Machine-learning estimates, not calculations

According to ML-estimated r2SCAN+rVV10, HfSi2(010) [Cmcm] on LuN(100) [Fm-3m] (remark: this method failed a lab check: work of separation) has a W_sep of 1.67 J/m^2.

According to ML-estimated r2SCAN+rVV10, La2O2S(0001) [P-3m1] on NiO(100) [Fm-3m] has a W_sep of 0.85 J/m^2.

At the ML-estimated r2SCAN+rVV10 level, TaN(10-11) [P-62m] on Ti2AlC(0001) [P6_3/mmc] shows a W_sep of 4.21 J/m^2.

According to ML-estimated r2SCAN+rVV10, Zr5Si3(10-10) [P6_3/mcm] on NbIr3(110) [Pm-3m] has a W_sep of 5.77 J/m^2.

According to ML-estimated r2SCAN+rVV10, TaN(10-11) [P-6m2] on Pt2Si(100) [I4/mmm] has a W_sep of 3.93 J/m^2.

According to ML-estimated r2SCAN+rVV10, LaZn5(10-10) [P6/mmm] on Ti(10-10) [P6_3/mmc] has a W_sep of 3.29 J/m^2.

At the ML-estimated r2SCAN+rVV10 level, Li(100) [Im-3m] on BaZrO3(110) [Pm-3m] (remark: this method failed a lab check: work of separation) shows a W_sep of 0.99 J/m^2.

At the ML-estimated r2SCAN+rVV10 level, KH(110) [Fm-3m] on SrF2(110) [Fm-3m] shows a W_sep of 0.82 J/m^2.

At the ML-estimated r2SCAN+rVV10 level, CoGa(111) [Pm-3m] on InI(010) [Cmcm] (remark: this method failed a lab check: work of separation) shows a W_sep of 1.6 J/m^2.

According to ML-estimated r2SCAN+rVV10, Au(110) [Fm-3m] on HfN(100) [Fm-3m] has a W_sep of 2.37 J/m^2.

At the ML-estimated r2SCAN+rVV10 level, LaGa2(10-11) [P6/mmm] on LaNbO4(010) [C2/c] (remark: this method failed a lab check: work of separation) shows a W_sep of 0.77 J/m^2.

At the ML-estimated r2SCAN+rVV10 level, Fm-3m GeTe(111) on P-3m1 SrMg2Sb2(10-11) shows a W_sep of 0.53 J/m^2.

According to ML-estimated r2SCAN+rVV10, the In(101)/orthorhombic perovskite-type LaGaO3(100) interface (remark: this method failed a lab check: a work of adhesion's change between two substrates) has a W_sep of 0.91 J/m^2.

According to ML-estimated r2SCAN+rVV10, P6/mmm HfB2(10-11) on Fm-3m SrS(100) (remark: this method failed a lab check: work of separation) has a W_sep of 0.98 J/m^2.

At the ML-estimated r2SCAN+rVV10 level, Nb5Ge3(101) [I4/mcm] on TaO2(100) [P4_2/mnm] shows a W_sep of 2.41 J/m^2.

At the ML-estimated r2SCAN+rVV10 level, BeSe(110) [F-43m] on Zn2SnO4(100) [Imma] [spinel (110)] shows a W_sep of 1.7 J/m^2.

According to ML-estimated r2SCAN+rVV10, P21/m TaS3(10-1) on Pnma Ca2Si(011) (remark: this method failed a lab check: work of separation) has a W_sep of 1.3 J/m^2.

According to ML-estimated r2SCAN+rVV10, Nb3Si(100) [P4_2/n] on Rb2PtC2(10-10) [P-3m1] (remark: this method failed a lab check: work of separation) has a W_sep of 0.97 J/m^2.

According to ML-estimated r2SCAN+rVV10, I4/mmm TiAl3(001) on R-3m Sr2NBr(10-11) (remark: this method failed a lab check: work of separation) has a W_sep of 0.72 J/m^2.

At the ML-estimated r2SCAN+rVV10 level, FePd(001) [P4/mmm] on Co2AlSi2(01-11) [P-3m1] shows a W_sep of 5.18 J/m^2.

According to ML-estimated r2SCAN+rVV10, Cu3Ge(001) [Pmmn] on NbN(100) [Fm-3m] has a W_sep of 1.71 J/m^2.

At the ML-estimated r2SCAN+rVV10 level, CoSi(110) [P2_13] on NbRuSb(110) [F-43m] (remark: this method failed a lab check: work of separation) shows a W_sep of 3.66 J/m^2.

According to ML-estimated r2SCAN+rVV10, Fm-3m CoSi2(111) on P63mc ZnO(0001)B (remark: this method failed a lab check: work of separation) has a W_sep of 2.39 J/m^2.

According to ML-estimated r2SCAN+rVV10, TaIrTe4(001) [Pmn2_1] on ZnS(10-10) [P6_3mc] (remark: this method failed a lab check: work of separation) has a W_sep of 0.44 J/m^2.